an ML model of a learned potential gives GaAsTeSe glass (atomic ratio Ga:As:Te:Se = 17:37:17:29) a density of 4.79 g/cm³.

ML-r2SCAN meta-GGA predicts that Ag1 Ga6 Y1 (P4/mmm) has a shear modulus of 19.5 GPa.

ML-r2SCAN meta-GGA predicts that Cu2 Li15 Nb1 Zn2(32-1) (C2/m) has a work function of 2.97 eV.

ML-r2SCAN meta-GGA gives the (010) surface of Au2TaF3 (Cm) a surface energy of 0.30 J/m².

ML-r2SCAN meta-GGA gives the interchange of one Si atom and one Ge atom in Ge2 La1 Si2 (P-3m1) (charge: 0) an energy to exchange two nearby atoms of 0.05 eV.

ML-RPBE gives the (11-20) surface of Ti5Ta (P-62m) an adsorption energy of H by RPBE of -0.93 eV.

ML-HSE06 hybrid DFT predicts that K5SiP3 (P21/c) has an estimated band gap of 1.83 eV.

ML-r²SCAN+rVV10 gives Au3 F15 Mo4 Te2 (P4/nmm) a bulk modulus of 42.5 GPa.

ML-r²SCAN with HSE06's shift predicts that amorphous Si42Sr30Fe28 oxide (remark: a learned potential made the glass; this method failed a lab check) has an estimated Tauc gap of 4.54 eV.

ML-r2SCAN meta-GGA predicts that Ir1 K2 O3(10-1) (C2/m) has an ionization potential of 2.42 eV.

ML-r2SCAN meta-GGA gives Cl1 La1 O3 S1 (Pnma) an energy of formation of -2.47 eV per atom.

ML-r²SCAN, quasi-harmonic to first order predicts that Ge2 In1 Pr2 (P4/mbm) has a mean linear thermal expansion at 300 K by r2SCAN of 14.1 10⁻⁶/K.

ML-r2SCAN meta-GGA predicts that the (101) surface of GaAlBi2 (I-42d) has a surface energy of 0.55 J/m².

ML-r²SCAN with HSE06 band edges predicts that Ca3Au on c-BN(110) (remark: this method failed a lab check) has an electron barrier of 2.03 eV.

ML-HSE06 + spin-orbit coupling predicts that GaAs0.25P0.75/Al0.8125Ga0.1875P on GaAs(001) (remark: this method failed a lab check) has an electron barrier from the first layer into the second of -0.37 eV.

ML-r2SCAN meta-GGA gives Ti<sub>14.4</sub>Al<sub>10.5</sub>Hf<sub>10.2</sub>O<sub>64.9</sub> glass (remark: a learned potential made the glass) a static dielectric constant of 18.8.

ML-HSE06 hybrid DFT predicts that a C<sub>O</sub> center in O1 Sr1 (Fm-3m) (remark: further charges may be stable) has a transition level above valence band (+1/0) of 2.15 eV.

ML-r²SCAN+rVV10 gives TaGeSe glass (atomic ratio Ta:Ge:Se = 11:6:83) (remark: a learned potential made the glass) a density of 4.73 g/cm³.

ML-HSE06 hybrid DFT gives a Mg<sub>Al</sub> center in topaz-type Al<sub>2</sub>GeO<sub>4</sub>F<sub>2</sub> (remark: further charges may be stable) a transition level above valence band (0/-1) of 0.93 eV.

ML-r2SCAN meta-GGA predicts that Ag1 O6 Ru1 Sb1 (C2/c) has a bulk modulus of 99 GPa.

ML-r2SCAN meta-GGA predicts that triclinic CaSi<sub>2</sub>O<sub>5</sub>(001) has a surface energy of 0.95 J/m².

ML-HSE06 hybrid DFT gives amorphous Si19Se48Te33 (remark: a learned potential made the glass) an estimated gap without tail states of 1.92 eV.

ML-r²SCAN with HSE06's shift predicts that P<sub>20</sub>Mg<sub>11.5</sub>Si<sub>2.4</sub>O<sub>66.2</sub> glass (remark: a learned potential made the glass; this method failed a lab check) has an estimated Tauc gap of 7.20 eV.

ML-r²SCAN+rVV10 predicts that Cu4 K2 S3(100) (C2/m) has an ionization potential of 1.97 eV.

ML-r2SCAN meta-GGA gives Fe1 Na2 S3(001) (P2<sub>1</sub>) an ionization potential of 4.39 eV.

ML-r²SCAN+rVV10 predicts that Ti<sub>26.7</sub>Bi<sub>8</sub>O<sub>65.3</sub> glass (remark: a learned potential made the glass) has a density of 5.34 g/cm³.

ML-r2SCAN meta-GGA predicts that Cu2 Ga1 Pd5(001) (Pbam) has a surface energy of 1.63 J/m².

ML-r2SCAN meta-GGA gives Ga2 Ir1 La2 Pd3 (P3m1) a shear modulus of 32.6 GPa.

ML-r²SCAN+rVV10 with HSE06 band edges predicts that the titanium nitride (100)/zinc germanium phosphide (101) contact (remark: this method failed a lab check) has an electron barrier of 1.07 eV.

ML-r2SCAN meta-GGA gives the (101) surface of Ti2Mo2N3 (C2/m) a work function of 3.41 eV.

ML-r2SCAN meta-GGA gives CoSb<sub>3</sub>C<sub>8</sub>N<sub>8</sub>H<sub>20</sub>F<sub>24</sub>(1-21) (P1) an ionization potential of 7.12 eV.

ML-r²SCAN+rVV10 predicts that TlErS<sub>2</sub> (0001) on top of aluminum antimonide (110) (remark: this method failed a lab check) has a work of separation of 0.21 J/m².